Output of a DFT surrogate for materials that may not exist

When the (010) surface of Y3ScSi2C in Immm is calculated with ML-DFT (r2SCAN), the work function Φ is 2.9 eV. When OSbS in P21/c is calculated with ML-r2SCAN+rVV10, the isotropic average of the lattice thermal conductivity tensor at 300 K without isotopic disorder (phonon Boltzmann equation, r2SCAN meta-GGA) is 2.2 W m⁻¹ K⁻¹. We ran ML-r2SCAN+rVV10 on C13H16N2O2Se in P-1, triclinic and found that its m_h* is 8 m₀. When Sc2BeS4 in Pnma, orthorhombic is calculated with ML-hybrid DFT (HSE06), the estimated band gap E_g is 2.6 eV. We ran ML-DFT (r2SCAN) on Ti3In4Sn8P12Se3 in Cmc21 and found that its ε_elec from r2SCAN is 15. When Se on As's site in In7AlAs8 in F-43m is calculated with ML-hybrid DFT (HSE06) (remark: further charges may be stable), the (+1/0) charge transition level above the VBM is 0.7 eV. We ran ML-r2SCAN with HSE06 band edges on La replacing Y (LaY) in TaYZn2O6 in C2/m, monoclinic (remark: further charges may be stable) and found that its (+1/0) charge transition level above the VBM is 0.7 eV. We ran ML-r2SCAN+rVV10 with HSE06 band edges on trigonal TiTe2 (0001)/tetragonal BaWO4 (101) (remark: this method failed a lab check) and found that its n-type Schottky barrier is 4.4 eV. When Mg on Sc's site in YScSe3 in C2/m (in the growth that favours it most) is calculated with ML-r2SCAN+rVV10 with HSE06 band edges (remark: further charges may be stable), the defect formation energy at mid-gap is 0.3 eV. We ran ML-r2SCAN+U on a neutral Al vacancy (VAl) in Al5Ca5O13 in P4/m, tetragonal (Al-rich chemical potentials) and found that its formation energy E_f is 10.5 eV. When UCa2K2Se6 in C2/m, monoclinic (at T = 300 K) is calculated with ML-r2SCAN+rVV10, the phonon thermal conductivity of the isotopically pure crystal is 1.6 W m⁻¹ K⁻¹. We ran ML-r2SCAN+rVV10 on the 1L-MoSSe (Se side down)/Rh (100) interface and found that its unrelaxed work of separation W_sep is 1.6 J/m2.